Estimated by a model fitted to DFT

Q: What does ML-estimated DFT-HSE06 give for the (O_Si–K_i) defect complex in 4H-silicon carbide?
A: The E_bind for Fermi level at the conduction band minimum (> 0 is attractive) is 2.65 eV.

Q: What does ML-predicted DFT-HSE06 give for the (Lu_Hf–Mg_Hf) defect complex in monoclinic hafnia (space group P2_1/c)?
A: The E_bind for neutral pair from neutral constituents (> 0 is attractive) is 0.86 eV.